ML estimates for known or invented materials (not calculations).

Formula	Space group	System	Functional	Energy of formation [eV]
monoclinic Br2 Cl3 N15 Pa10	#8	neutral nitrogen vacancy, under nitrogen-rich conditions	ML-r²SCAN	2.47